Task: estimate the ML-r²SCAN result for GaRh5Ni2 in I4/mmm.
Answer: interband imaginary permittivity ε″ at 0.75 eV 101